Machine-learning estimates for real and hypothetical materials

Ge in Ni at 450 K
functional: ML-r²SCAN
free energy of solute segregation to grain boundaries: -0.4 eV

non-crystalline hafnium lanthanum tantalum oxide (Hf0.76La0.14Ta0.1O1.98)
functional: ML-r2SCAN with HSE06's shift
remark: a learned potential made the glass; this method failed a lab check
predicted band gap energy by the Tauc method: 5.2 eV

YMg5Ni in Cmcm
functional: ML-r²SCAN
bare plasma frequency ωpl: 4.0 eV

NiGe–4H-SiC(0001) interface
functional: ML-r²SCAN
areal energy density of the interface: 1.7 J/m2